CdAl2GeO3N2 (space group P212121) / ML-r²SCAN / largest shear thickness coupling k2: 1.2 %